Calculated results with some random noise added

approximate HSE06 run on m-HfO2, C at an O site next to C in place of one O atom (remark: C_O–C_O(+8) may not be converged; C_O–C_O(+6) may not be converged; the host may rearrange around C_O–C_O(+8); a level of C_O–C_O may be missing) finished: energy of the +8/+6 transition below the conduction band bottom = 5.31 eV